Machine-learning estimates, not calculations

[surrogate r²SCAN+rVV10] CuTe(001) [Pmmn]/MgPd(100) [Pm-3m] junction: work of separation = 1.32 J/m²
[surrogate r²SCAN+rVV10] HfRu(110) [Pm-3m]/W2C(111) [Pbcn] junction: work of separation = 4.39 J/m²
[surrogate r²SCAN+rVV10] Pt(111) [Fm-3m]/CuInSe2(110) [I-42d] junction (remark: this method failed a lab check: work of separation): work of separation = 1.68 J/m²
[surrogate r²SCAN+rVV10] BaSrTi2O6(110) [I4mm] [perovskite (100)]/In4Se3(010) [Pnnm] junction: work of separation = 0.39 J/m²
[surrogate r²SCAN+rVV10] Fm-3m TaN(100) on Cmcm BaPd(111): work of separation = 1.32 J/m²
[surrogate r²SCAN+rVV10] LuTaO4(11-1) [P2/c]/BAsO4(100) [I-4] junction: work of separation = 0.48 J/m²
[surrogate r²SCAN+rVV10] Co2MnGa(100) [Fm-3m]/SrZrO3(010) [Pnma] junction (remark: this method failed a lab check: work of separation): work of separation = 2.16 J/m²
[surrogate r²SCAN+rVV10] FeCo(110) [Pm-3m]/Bi2O2Te(103) [I4/mmm] junction (remark: this method failed a lab check: work of separation): work of separation = 2.01 J/m²